{"formula": "LiGaSnSe₄", "sg": "I-4", "xc": "ML-DFT-r2SCAN", "G [GPa]": 15.5}
{"formula": "CuGa₃As₂Se₂", "sg": "P-4m2", "case": "O_As, at the defect's most favorable μ limit", "xc": "ML-r²SCAN with HSE06 band edges", "remark": "further charges may be stable", "defect formation energy at mid-gap [eV]": 2.37}